Estimated by a model fitted to DFT

Formula, Symmetry, System, Method, Remark, Result
ZnSe, F-43m, "Ti migration by the interstitial mechanism, zinc-blende, charge +3", ML-estimated HSE06 hybrid DFT, -, migration barrier 1.45 eV
wurtzite GaN, P63mc, P on Ga's site next to interstitial F, ML-predicted HSE06 hybrid DFT, -, binding energy (positive if they attract) (P_Ga(+2) + F_i(-1) → P_Ga–F_i(+1)) 1.11 eV
4H-SiC, P63mc, Se on Si's site next to Te on Si's site, ML-predicted HSE06 hybrid DFT, -, binding energy (positive if they attract) (Se_Si(+2) + Te_Si(+2) → Se_Si–Te_Si(+4)) -1.9 eV
monoclinic HfO2, -, substitutional Li on the Hf site complexed with substitutional Sc on the Hf site (LiHf–ScHf), ML-estimated HSE06 hybrid DFT, shallow levels aren't counted, transition level below conduction band (+1/0) 5.11 eV
diamond cubic Si, Fd-3m, As on Si's site next to B on Si's site, estimated HSE06 hybrid DFT, -, binding energy (positive if they attract) (As_Si(+1) + B_Si(-1) → As_Si–B_Si(0)) 0.37 eV
beta-Ga2O3, -, substitutional Be on the Ga site complexed with a Cu interstitial defect (Be(Ga)–Cu(i)), ML-estimated HSE06 hybrid DFT, -, binding energy (positive if they attract) (Be_Ga(-1) + Cu_i(+2) → Be_Ga–Cu_i(+1)) 1.72 eV
ordered zincblende InGaAs2, "P-4m2, no. 115", "Li interstitial migration, singly positive", ML-estimated r2SCAN meta-GGA, -, migration barrier 0.47 eV
2H-MoS2, -, substitutional Al on the Mo site complexed with substitutional As on the Mo site (AlMo–AsMo), ML-predicted HSE06 hybrid DFT, -, binding energy (positive if they attract) (Fermi level at the conduction band's bottom) -0.77 eV
α-Al2O3, R-3c, Be on Al's site next to Cd on Al's site, ML-HSE06 hybrid DFT, -, binding energy (positive if they attract) (Be_Al(-1) + Cd_Al(-1) → Be_Al–Cd_Al(-2)) -0.32 eV
wurtzite BeO, "P6_3mc, no. 186", substitutional Br on the O site complexed with substitutional Te on the O site (BrO–TeO), surrogate HSE06 hybrid DFT, -, binding energy (positive if they attract) (Fermi level at the conduction band's bottom) 0.27 eV
α-quartz GeO2, "P3_121, no. 152", "vacancy-mediated C diffusion on the O sublattice, doubly negative", estimated r2SCAN meta-GGA, -, migration barrier 3.56 eV
β-Si3N4, -, substitutional P on the Si site complexed with substitutional Sb on the Si site (PSi–SbSi), ML-predicted HSE06 hybrid DFT, -, binding energy (positive if they attract) (P_Si(+1) + Sb_Si(+1) → P_Si–Sb_Si(+2)) -0.5 eV